| crystal | functional | remark | result |
|---|---|---|---|
| cubic BAs (110) on orthorhombic BaZnOS (110) | ML-r²SCAN+rVV10 with HSE06 band edges | - | band offset VBM(BAs) − VBM(BaZnOS) 1.23 eV |
| monoclinic SrBiO$_3$ (010) on hexagonal WSe$_2$ (0001), fit 2 | ML-r²SCAN+rVV10 with HSE06 band edges | - | band offset VBM(SrBiO$_3$) − VBM(WSe$_2$) -0.10 eV |
| rhombohedral NaErS$_2$ (10$\bar{1}$4) on rhombohedral KErS$_2$ (0001) | ML-r²SCAN+rVV10 with HSE06 band edges | 4f levels left out | band offset VBM(NaErS$_2$) − VBM(KErS$_2$) -2.46 eV |
| Pm-3m SrZrO3(100) on Fm-3m Mg2Ge(111) | ML-r²SCAN+rVV10 with HSE06 band edges | - | band offset VBM(SrZrO$_3$) − VBM(Mg$_2$Ge) -3.99 eV |
| hexagonal TlInS$_2$ (0001) on cubic Ge (111), fit 3 | ML-r²SCAN+rVV10 with HSE06 band edges | - | band offset VBM(TlInS$_2$) − VBM(Ge) -0.48 eV |
| orthorhombic Si$_2$N$_2$O (110) on tetragonal ThOSe (001) | ML-r²SCAN+rVV10 with HSE06 band edges | - | band offset VBM(Si$_2$N$_2$O) − VBM(ThOSe) -0.69 eV |
| orthorhombic SiB$_3$ (110) on cubic SrSe (100) | ML-r²SCAN+rVV10 with HSE06 band edges | - | band offset VBM(SiB$_3$) − VBM(SrSe) 0.96 eV |
| cubic ZnSe (110) on cubic CsAu (100) | ML-r²SCAN+rVV10 with HSE06 band edges | - | band offset VBM(ZnSe) − VBM(CsAu) -0.72 eV |
| orthorhombic Ag$_2$SiO$_3$ (011) on cubic Si (110) | ML-r²SCAN+rVV10 with HSE06 band edges | - | band offset VBM(Ag$_2$SiO$_3$) − VBM(Si) -1.20 eV |
| orthorhombic Ca$_2$GeO$_4$ (010) on monoclinic V$_2$Se$_9$ (110) | ML-r²SCAN+rVV10 with HSE06 band edges | - | band offset VBM(Ca$_2$GeO$_4$) − VBM(V$_2$Se$_9$) -2.20 eV |
| rhombohedral Al$_2$O$_3$ (01$\bar{1}$2) on cubic LiF (100) | ML-r²SCAN+rVV10 with HSE06 band edges | - | band offset VBM(Al$_2$O$_3$) − VBM(LiF) 2.88 eV |
| R-3 CaSnO3(01-12) on 4H SiC(0001)B, fit 2 | ML-r²SCAN+rVV10 with HSE06 band edges | - | band offset VBM(CaSnO$_3$) − VBM(SiC) -2.52 eV |
| Fm-3m PbTe(111) on F-43m SiGe(110) | ML-r²SCAN+rVV10 with HSE06 band edges | - | band offset VBM(PbTe) − VBM(SiGe) -0.34 eV |
| tetragonal HfO$_2$ (001) on cubic SrSe (100) | ML-r²SCAN+rVV10 with HSE06 band edges | - | band offset VBM(HfO$_2$) − VBM(SrSe) -3.33 eV |
| P63/mmc Al5C3N(0001) on Fm-3m HfO2(110) | ML-r²SCAN+rVV10 with HSE06 band edges | - | band offset VBM(Al$_5$C$_3$N) − VBM(HfO$_2$) 2.22 eV |
| R-3m RbNdSe2(10-14) on F-43m CdS(110) | ML-r²SCAN+rVV10 with HSE06 band edges | 4f levels left out | band offset VBM(RbNdSe$_2$) − VBM(CdS) 0.43 eV |
| monoclinic ZnV$_2$O$_6$ (10$\bar{1}$) on monoclinic AlNbO$_4$ (001) | ML-r²SCAN+rVV10 with HSE06 band edges | - | band offset VBM(ZnV$_2$O$_6$) − VBM(AlNbO$_4$) 0.07 eV |
| orthorhombic AlInN$_2$ (010) [wurtzite (10-10)] on hexagonal MoTe$_2$ (0001) | ML-r²SCAN+rVV10 with HSE06 band edges | - | band offset VBM(AlInN$_2$) − VBM(MoTe$_2$) -0.66 eV |
| Fm-3m SrTe(100) on Pm-3m SrTiO3(100) | ML-r²SCAN+rVV10 with HSE06 band edges | - | band offset VBM(SrTe) − VBM(SrTiO$_3$) 2.78 eV |
| I4/mmm Sr2ZnN2(001) on I-42d AgGaSe2(110) | ML-r²SCAN+rVV10 with HSE06 band edges | - | band offset VBM(Sr$_2$ZnN$_2$) − VBM(AgGaSe$_2$) 0.79 eV |
| P42/nmc ZrO2(001) on P3121 GaPO4(0001) | ML-r²SCAN+rVV10 with HSE06 band edges | - | band offset VBM(ZrO$_2$) − VBM(GaPO$_4$) 0.48 eV |
| Fm-3m Xe(111) on Fm-3m SrS(100) | ML-r²SCAN+rVV10 with HSE06 band edges | - | band offset VBM(Xe) − VBM(SrS) -3.20 eV |
| Cs₂PtCl₆(100) [Fm3̄m] with a GeSe(001) [Pnma] overlayer | ML-r²SCAN+rVV10 with HSE06 band edges | - | band offset VBM(GeSe) − VBM(Cs$_2$PtCl$_6$) 1.69 eV |
| I41/amd YPO4(100) on Fm-3m ScN(100) | ML-r²SCAN+rVV10 with HSE06 band edges | - | band offset VBM(YPO$_4$) − VBM(ScN) -4.01 eV |